Estimates from a network trained on simulations for real and hypothetical materials

## tetragonal BaZrN2(001)/antiferroelectric PbZrO3(100) junction
ML-r²SCAN+rVV10 results
remark: this method failed a lab check
work of separation per unit area: 1.02 J m-2

## hexagonal SrPd5(10-10)/tetragonal PdS(110) junction
ML-r²SCAN+rVV10 results
remark: this method failed a lab check
work of separation per unit area: 2.32 J m-2

## tetragonal MnF2(100)/cubic Cu3TaS4(110) junction
ML-r²SCAN+rVV10 results
remark: this method failed a lab check
work of separation per unit area: 0.63 J m-2

## P63/mmc Zr2InN(0001) on Ibam SiS2(010)
ML-r²SCAN+rVV10 results
remark: this method failed a lab check
work of separation per unit area: 2.50 J m-2

## I4/mmm MoSi2(110) on Fm-3m HgF2(111)
ML-r²SCAN+rVV10 results
remark: this method failed a lab check
work of separation per unit area: 2.10 J m-2

## cubic FeCo(110)/trigonal MgCl2(0001) junction
ML-r²SCAN+rVV10 results
remark: this method failed a lab check
work of separation per unit area: 0.26 J m-2

## Fm-3m SrSe(100) on R3m GeTe(11-20)
ML-r²SCAN+rVV10 results
remark: this method failed a lab check
work of separation per unit area: 0.41 J m-2

## F-43m GaN(100) on Pnma Sr3SiO(010)
ML-r²SCAN+rVV10 results
remark: this method failed a lab check
work of separation per unit area: 2.55 J m-2

## I-42d AgGaSe2(101) on P42/nmc Zn3P2(001)
ML-r²SCAN+rVV10 results
remark: this method failed a lab check
work of separation per unit area: 0.77 J m-2

## monoclinic SrSiO3(10-1)/rhombohedral NaBiO3(0001) junction
ML-r²SCAN+rVV10 results
remark: this method failed a lab check
work of separation per unit area: 0.55 J m-2

## Fm-3m TiN(100) on P-4m2 AlGaAs2(100) [zincblende (110)]
ML-r²SCAN+rVV10 results
remark: this method failed a lab check
work of separation per unit area: 0.79 J m-2

## TaN(10-10) [P-6m2]/anosovite-type Ta3N5(110) junction
ML-r²SCAN+rVV10 results
remark: this method failed a lab check
work of separation per unit area: 1.57 J m-2

## tetragonal CaO2(001)/hexagonal PtSn(10-10) junction
ML-r²SCAN+rVV10 results
remark: this method failed a lab check
work of separation per unit area: 0.99 J m-2

## rhombohedral BaSnF6(10-10)/trigonal La2O3(01-11) junction
ML-r²SCAN+rVV10 results
remark: this method failed a lab check
work of separation per unit area: 0.75 J m-2

## orthorhombic Bi2SiO5(110)/trigonal SiO2(01-11) junction
ML-r²SCAN+rVV10 results
remark: this method failed a lab check
work of separation per unit area: 1.91 J m-2

## cubic AlP(100)/tetragonal AgAlSe2(101) junction
ML-r²SCAN+rVV10 results
remark: this method failed a lab check
work of separation per unit area: 1.29 J m-2

## tetragonal Mo2N(101)/tetragonal SnO2(110) junction
ML-r²SCAN+rVV10 results
remark: this method failed a lab check
work of separation per unit area: 2.95 J m-2

## cubic LuS(100)/cubic C(110) junction
ML-r²SCAN+rVV10 results
remark: this method failed a lab check
work of separation per unit area: 3.08 J m-2

## Fe2P-type Pd2Si(10-10)/hexagonal GaN(11-20) junction
ML-r²SCAN+rVV10 results
remark: this method failed a lab check
work of separation per unit area: 2.20 J m-2

## hexagonal Ti3Se4(10-10)/monoclinic Ba2Bi2O5(10-1) junction
ML-r²SCAN+rVV10 results
remark: this method failed a lab check
work of separation per unit area: 1.68 J m-2

## hexagonal PrBr3(10-10)/cubic Si(100) junction, lattice match 3
ML-r²SCAN+rVV10 results
remark: this method failed a lab check
work of separation per unit area: 0.43 J m-2

## cubic MgAu(100)/LiIO3(11-20) [R3m] junction
ML-r²SCAN+rVV10 results
remark: this method failed a lab check
work of separation per unit area: 2.69 J m-2

## cubic AlP(110)/orthorhombic MgTe2O5(010) junction
ML-r²SCAN+rVV10 results
remark: this method failed a lab check
work of separation per unit area: 1.09 J m-2

## high-temperature BaGeO3(001)/cubic K2O(110) junction, lattice match 2
ML-r²SCAN+rVV10 results
remark: this method failed a lab check
work of separation per unit area: 0.67 J m-2